Estimates, from a fitted model

For each compound: ML-estimated bulk modulus K [GPa]; ML-estimated rigidity [gigapascals]; ML-estimated volume per atom [Å³]
NdKO2 | 76 45.1 17.65
K0.7Cs1.3MgC2O6 | 43.4 21.5 14.43
tellurium(IV) bromide | 10.4 5.6 35.4
V2MnF12 | 18.5 12.0 13.78
SiRe2 | 294 131 13.64
HfNd2O5 | 141 66 15.07
VYS4 | 58 21.6 22.0
YbVSm | 41.2 18.8 27.1